Surrogate-model predictions

At the ML-predicted r2SCAN+rVV10 level, P4/nmm CaHBr(001) on Pm-3m TlBr(110) shows a work of separation of 0.24 J/m².
At the ML-predicted r2SCAN+rVV10 level, a niobium carbide (100) [Fm-3m]/indium monosulfide (010) [Pnnm] stack (remark: this method failed a lab check: work of separation) shows a work of separation of 1.08 J/m².
According to ML-predicted r2SCAN+rVV10, an yttrium antimonide (100) [Fm-3m]/boron nitride (0001) [P63/mmc] stack (remark: this method failed a lab check: work of separation) has a work of separation of 0.3 J/m².
At the ML-predicted r2SCAN+rVV10 level, a lithium (110) [Im-3m]/zinc tin phosphide (110) [I-42d] stack (remark: this method failed a lab check: work of separation) shows a work of separation of 1.84 J/m².
According to ML-predicted r2SCAN+rVV10, a titanium monoselenide (10-10) [P63/mmc]/platinum(II) sulfide (101) [P42/mmc] stack (remark: this method failed a lab check: work of separation) has a work of separation of 1.73 J/m².
At the ML-predicted r2SCAN+rVV10 level, a zinc sulfide (110) [F-43m]/hafnium triselenide (10-1) [P21/m] stack shows a work of separation of 0.48 J/m².
According to ML-predicted r2SCAN+rVV10, I41/amd Sn(110) on R-3m CdCN2(11-20) (remark: this method failed a lab check: work of separation) has a work of separation of 0.68 J/m².
According to ML-predicted r2SCAN+rVV10, P4132 Mo3Al2C(110) on Fd-3m NdPt2(110) has a work of separation of 3.46 J/m².
According to ML-predicted r2SCAN+rVV10, P63/mmc ScTe(10-10) on C2/m Ni3Sn4(20-1) has a work of separation of 1.16 J/m².
At the ML-predicted r2SCAN+rVV10 level, a PtCoO2 (0001) [R-3m]/zirconium germanate (001) [I41/a] stack (remark: this method failed a lab check: work of separation) shows a work of separation of 2.74 J/m².
According to ML-predicted r2SCAN+rVV10, a platinum (110) [Fm-3m]/Ni3Sn4 (100) [C2/m] stack has a work of separation of 4.07 J/m².
According to ML-predicted r2SCAN+rVV10, Pnnm PtGe2(110) on Pm-3m YZn(111) has a work of separation of 3.07 J/m².
According to ML-predicted r2SCAN+rVV10, a silver zinc tin sulfide (001) [I-42m]/CZTS (001) [I-4] stack has a work of separation of 1.17 J/m².
At the ML-predicted r2SCAN+rVV10 level, a zirconium ditelluride (0001) [P-3m1]/Li2CeP2 (0001) [P-3m1] stack (remark: this method failed a lab check: work of separation) shows a work of separation of 0.46 J/m².
According to ML-predicted r2SCAN+rVV10, a tantalum (100) [Im-3m]/sodium oxide (110) [Fm-3m] stack (remark: this method failed a lab check: work of separation) has a work of separation of 2.13 J/m².
At the ML-predicted r2SCAN+rVV10 level, Pm-3m TiIr3(100) on Pnma SrRuO3(010) shows a work of separation of 5.03 J/m².